In place of calculations or measurements, all entries below give a machine-learned model's estimate of what the named method would yield. Some random noise has been added.

For the defect in germanium made by adding interstitial hydrogen to a vacancy with four B on neighbouring lattice sites (remark: all defects neutral), the binding energy of the added interstitial expected from estimated HSE06 is 2.7 eV.
The short answer is that the estimated r²SCAN+rVV10 work of separation for HfSiO₄ (101) (zircon structure) covered first with 1/4 ML of sulfur and then with Cu (111) (remark: this method failed a lab check: a work of adhesion's change between two substrates) is 0.6 J/m2.
Method: estimated r2SCAN; property: interface segregation energy; structure: a single chromium interstitial in the interfacial region of a-HfSiO₄/Si (001) (remark: an idealized interface; a learned potential made the glass); value: 0.1 eV.
Property: stepwise interstitial binding energy; system: the defect in diamond-cubic Ge (Fd-3m) made by adding interstitial manganese to the vacancy-centred SbV cluster (remark: all defects neutral); estimated HSE06 value: 3.57 eV.
This section concerns a substitutional oxygen atom adjacent to a substitutional strontium atom (OGe–SrGe) in α-germanium, whose E_b for neutral defects (positive if bound) in estimated HSE06 is 3.57 eV.
Within the estimated r²SCAN+rVV10 approximation, the relaxed work of adhesion for Ru (0001) on Si-terminated La₂SiO₅ (010) (X1 oxyorthosilicate structure) with an amount of nitrogen equivalent to 0.20 ML between them (remark: this method failed a lab check: a work of adhesion's change between two substrates) takes the value 0.8 J/m2.
Estimated HSE06 puts the binding energy (positive if they attract) (between neutral defects) for the vanadium interstitial adjacent to the vanadium interstitial in cuprite (Cu<sub>2</sub>O) at 0.8 eV.
The entry for one tungsten atom in an interstitial position trapped by the dopant-decorated vacancy SV in diamond-cubic Ge (Fd-3m) (remark: all defects neutral) records the estimated HSE06 interstitial-to-cluster binding energy as about 2.9 eV.
Note on the Pd–Zn complex (Pd_i–Zn_Hf) in hafnon (HfSiO4): pair binding energy for neutral defects (positive if bound) with estimated HSE06 is 6.7 eV.
In the estimated r2SCAN description of the a-Y₀.₆B₀.₄O₁.₅/Si (001) interface with an extra nitrogen atom between lattice sites (remark: an idealized interface; a learned potential made the glass), the segregation energy (minimum dopant energy over interface sites minus its energy within the semiconductor) is -1.0 eV.
The relaxed work of adhesion that estimated r²SCAN+rVV10 assigns to Co (0001) on Mo₂C (101) (ζ-Fe2N structure) with 1.4e15 boron atoms per square centimetre trapped beneath the film (remark: this method has passed no lab check, and failed one on pairs that react) is 4.07 J/m2.
For a system consisting of Br on N's site next to Cu on Ga's site in wurtzite GaN (P63mc), the estimated HSE06 pair binding energy (neutral pair from neutral constituents, energy released on pairing) is 4.4 eV.
In the estimated r2SCAN description of carbon substituting for Si at the interface of YGa₆ on SiGe (001) (remark: an idealized interface), the segregation energy per atom (most stable interface position minus a position inside the semiconductor) is 0.1 eV.
In the estimated r²SCAN+rVV10 description of Al-terminated AlB₂ (0001) (aluminium diboride structure) coated with Tl (0001), with 8.6 atoms of fluorine per square nanometre at the boundary (remark: this method has passed no lab check, and failed one on pairs that react), the relaxed work of adhesion is 0.6 J/m2.
For a system consisting of Pb (001) in contact with NiSi (011) (MnP structure) across an interface containing zirconium at an areal density of 11.1 nm^-2 (remark: this method has passed no lab check, and failed one on pairs that react), the estimated r²SCAN+rVV10 interfacial work of separation (both surfaces relaxed, impurity retained by the one that binds it more strongly) is 2.3 J/m2.
Modelling a dopant-vacancy complex of composition Al3V in diamond cubic Si (Fd-3m) with an extra sodium atom between lattice sites attached with estimated HSE06, one finds that the capture energy (drop in energy on adding one neutral interstitial to the neutral cluster) is about 1.8 eV.
System: the Ni (111)/KTaO₃ (110) (cubic perovskite structure) stack with oxygen at 0.17 monolayer coverage between the layers (remark: this method failed a lab check: a work of adhesion's change between two substrates); functional: estimated r²SCAN+rVV10; relaxed film-substrate work of separation: 1.3 J/m2.
Modelling a Pt(Si)-Al(i) pair in zinc-blende SiGe (F-43m, an ordered alloy) with estimated HSE06, one finds that the E_bind for neutral pair from neutral constituents (positive means attraction) is 2.5 eV.
